# Machine-learning estimates for real and hypothetical materials (not calculations)

We ran ML-r2SCAN on tetragonal tricalcium aluminate (space group I4/mmm) and found that its high-frequency polarizability α∞ is 13.4 Å³ per formula unit.
When orthorhombic ZnWO3F2 (space group Cmcm) is calculated with ML-HSE06, the high-frequency polarizability α∞ is 9.2 Å³ per formula unit.
When orthorhombic arsenic(V) oxide (space group Cmcm) is calculated with ML-HSE06, the high-frequency polarizability α∞ is 8.7 Å³ per formula unit.
We ran ML-HSE06 on Mg5MnO6 (space group C2/m) and found that its high-frequency polarizability α∞ is 11.7 Å³ per formula unit.
We ran ML-r2SCAN on orthorhombic CsBeB3O6 (space group Pna21) and found that its high-frequency polarizability α∞ is 11.4 Å³ per formula unit.
We ran ML-HSE06 on orthorhombic Sr3InAs3 (space group Cmce) and found that its high-frequency polarizability α∞ is 35.7 Å³ per formula unit.
We ran ML-HSE06 on Cu2CaO4 (space group I41/a) and found that its high-frequency polarizability α∞ is 11.9 Å³ per formula unit.
We ran ML-r2SCAN on Sr2GeO3 (space group Pbcn) and found that its high-frequency polarizability α∞ is 11.8 Å³ per formula unit.